Estimated by a model fitted to DFT

When the N–vacancy pair moving on the O sublattice in monoclinic hafnium oxide (q = -1) is calculated with ML-DFT-HSE06, the migration barrier is 3.36 eV.
When La interstitial migration in tetragonal zirconia (q = +3) is calculated with ML-estimated DFT-HSE06, the migration barrier is 2.92 eV.
When I interstitial migration in 3C-silicon carbide (q = 0) is calculated with estimated DFT-r2SCAN, the migration barrier is 1.94 eV.
We ran surrogate DFT-HSE06 on Ge interstitial migration in zinc-blende boron nitride (q = 0) and found that its migration barrier is 1.65 eV.
We ran surrogate DFT-r2SCAN on Pd interstitial migration in diamond-cubic carbon (q = +1) and found that its migration barrier is 2.57 eV.
When As migration by the interstitial mechanism in LaAlO3 (R-3c) (rhombohedral, charge +5) is calculated with ML-estimated DFT-HSE06, the migration barrier is 2.9 eV.
When P migration by the vacancy mechanism in ZnO (P63mc) (wurtzite, on O's site, paired with a vacancy of O, charge +1) is calculated with ML-estimated DFT-r2SCAN, the migration barrier is 1.99 eV.